According to ML-r2SCAN, tetragonal intermetallic La<sub>2</sub>YCu<sub>9</sub> in I-4, #82 has an interband ε<sub>2</sub> at 2 eV of 15.